Task: estimate the ML-HSE06 with spin–orbit coupling result for Zn0.875Mg0.125Se0.6875Te0.3125/AlAs0.75P0.25 on GaAs(001) (remark: this method failed a lab check).
Answer: hole barrier from the first layer into the second layer 0.16 eV

Q: What does ML-HSE06 with spin–orbit coupling give for In0.875Ga0.125As0.8125P0.1875/GaAs on GaAs(110) (remark: this method failed a lab check)?
A: The hole barrier from the first layer into the second layer is 0.29 eV.

Q: What does ML-HSE06 with spin–orbit coupling give for the indium arsenide/gallium phosphide heterojunction (substrate: GaSb(001)) (remark: this method failed a lab check)?
A: The hole barrier from the first layer into the second layer is -0.14 eV.

Q: What does ML-HSE06 with spin–orbit coupling give for the InGaAs (In fraction 0.875)/aluminum antimonide heterojunction (substrate: AlP<sub>0.3125</sub>Sb<sub>0.6875</sub>(110)) (remark: this method failed a lab check)?
A: The hole barrier from the first layer into the second layer is -0.35 eV.

Q: What does ML-HSE06 with spin–orbit coupling give for the InAlAs (In fraction 0.75)/InAlAs (In fraction 0.0625) heterojunction (substrate: AlSb(001)) (remark: this method failed a lab check)?
A: The hole barrier from the first layer into the second layer is 0.09 eV.

Task: estimate the ML-HSE06 with spin–orbit coupling result for the ZnSSe (Se fraction 0.875)/GaAsSb (Sb fraction 0.0625) heterojunction (substrate: GaAs<sub>0.875</sub>Sb<sub>0.125</sub>(110)) (remark: this method failed a lab check).
Answer: hole barrier from the first layer into the second layer -1.09 eV

Task: estimate the ML-HSE06 with spin–orbit coupling result for the GaAsSb (Sb fraction 0.375)/In<sub>0.375</sub>Al<sub>0.625</sub>As<sub>0.5</sub>P<sub>0.5</sub> heterojunction (substrate: GaAs(001)) (remark: this method failed a lab check).
Answer: hole barrier from the first layer into the second layer 1.05 eV

Q: What does ML-HSE06 with spin–orbit coupling give for the Al<sub>0.3125</sub>Ga<sub>0.6875</sub>As<sub>0.75</sub>Sb<sub>0.25</sub>/ZnSeTe (Te fraction 0.3125) heterojunction (substrate: GaAs(001)) (remark: this method failed a lab check)?
A: The hole barrier from the first layer into the second layer is 0.63 eV.

Q: What does ML-HSE06 with spin–orbit coupling give for the Al<sub>0.875</sub>Ga<sub>0.125</sub>As<sub>0.3125</sub>P<sub>0.6875</sub>/AlGaAs (Al fraction 0.3125) heterojunction (substrate: In<sub>0.625</sub>Ga<sub>0.375</sub>P(110)) (remark: this method failed a lab check)?
A: The hole barrier from the first layer into the second layer is -0.52 eV.

Q: What does ML-HSE06 with spin–orbit coupling give for the In<sub>0.0625</sub>Al<sub>0.8125</sub>Ga<sub>0.125</sub>P/AlAsSb (Sb fraction 0.125) heterojunction (substrate: GaAs(001)) (remark: this method failed a lab check)?
A: The hole barrier from the first layer into the second layer is -0.56 eV.

Task: estimate the ML-HSE06 with spin–orbit coupling result for the GaAsSb (Sb fraction 0.5)/InAlAs (In fraction 0.75) heterojunction (substrate: InAs(110)) (remark: this method failed a lab check).
Answer: hole barrier from the first layer into the second layer 0.52 eV

Task: estimate the ML-HSE06 with spin–orbit coupling result for the AlGaSb (Al fraction 0.6875)/In<sub>0.25</sub>Al<sub>0.4375</sub>Ga<sub>0.3125</sub>Sb heterojunction (substrate: Ge(110)) (remark: this method failed a lab check).
Answer: hole barrier from the first layer into the second layer -0.20 eV

Q: What does ML-HSE06 with spin–orbit coupling give for the AlPSb (Sb fraction 0.25)/In<sub>0.1875</sub>Al<sub>0.8125</sub>As<sub>0.0625</sub>P<sub>0.9375</sub> heterojunction (substrate: GaAs(001)) (remark: this method failed a lab check)?
A: The hole barrier from the first layer into the second layer is 0.51 eV.

Q: What does ML-HSE06 with spin–orbit coupling give for the germanium/SiGe (Ge fraction 0.46875) heterojunction (substrate: Si(110)) (remark: this method failed a lab check)?
A: The hole barrier from the first layer into the second layer is 0.60 eV.

Task: estimate the ML-HSE06 with spin–orbit coupling result for the germanium/Si<sub>0.34375</sub>Ge<sub>0.625</sub>Sn<sub>0.03125</sub> heterojunction (substrate: Si(001)) (remark: this method failed a lab check).
Answer: hole barrier from the first layer into the second layer 0.29 eV

Task: estimate the ML-HSE06 with spin–orbit coupling result for the ZnCdSe (Zn fraction 0.5)/CdMgSe (Cd fraction 0.8125) heterojunction (substrate: InP(001)) (remark: this method failed a lab check).
Answer: hole barrier from the first layer into the second layer 0.05 eV

Q: What does ML-HSE06 with spin–orbit coupling give for Cd0.8125Mg0.1875S0.0625Te0.9375/ZnTe on CdTe(001) (remark: this method failed a lab check)?
A: The hole barrier from the first layer into the second layer is -0.34 eV.

Task: estimate the ML-HSE06 with spin–orbit coupling result for In0.5625Ga0.4375As/InP on GaAs(110) (remark: this method failed a lab check).
Answer: hole barrier from the first layer into the second layer 0.47 eV

Q: What does ML-HSE06 with spin–orbit coupling give for the AlAsP (P fraction 0.75)/aluminum phosphide heterojunction (substrate: GaAs(001)) (remark: this method failed a lab check)?
A: The hole barrier from the first layer into the second layer is 0.11 eV.

Q: What does ML-HSE06 with spin–orbit coupling give for the AlGaAs (Al fraction 0.4375)/In<sub>0.1875</sub>Al<sub>0.8125</sub>As<sub>0.25</sub>Sb<sub>0.75</sub> heterojunction (substrate: InP(001)) (remark: this method failed a lab check)?
A: The hole barrier from the first layer into the second layer is -0.45 eV.

Q: What does ML-HSE06 with spin–orbit coupling give for the CdSeTe (Te fraction 0.3125)/In<sub>0.1875</sub>Al<sub>0.8125</sub>As<sub>0.375</sub>Sb<sub>0.625</sub> heterojunction (substrate: ZnTe(001)) (remark: this method failed a lab check)?
A: The hole barrier from the first layer into the second layer is -0.58 eV.

Task: estimate the ML-HSE06 with spin–orbit coupling result for the Al<sub>0.5</sub>Ga<sub>0.5</sub>As<sub>0.3125</sub>P<sub>0.6875</sub>/In<sub>0.4375</sub>Al<sub>0.5</sub>Ga<sub>0.0625</sub>As heterojunction (substrate: GaAs(001)) (remark: this method failed a lab check).
Answer: hole barrier from the first layer into the second layer -0.35 eV

Task: estimate the ML-HSE06 with spin–orbit coupling result for the cadmium telluride/Cd<sub>0.25</sub>Mg<sub>0.75</sub>Se<sub>0.25</sub>Te<sub>0.75</sub> heterojunction (substrate: CdTe(001)) (remark: this method failed a lab check).
Answer: hole barrier from the first layer into the second layer 0.49 eV

Q: What does ML-HSE06 with spin–orbit coupling give for the Zn<sub>0.25</sub>Cd<sub>0.75</sub>S<sub>0.5</sub>Te<sub>0.5</sub>/Cd<sub>0.6875</sub>Mg<sub>0.3125</sub>Se<sub>0.8125</sub>Te<sub>0.1875</sub> heterojunction (substrate: GaSb(110)) (remark: this method failed a lab check)?
A: The hole barrier from the first layer into the second layer is 0.29 eV.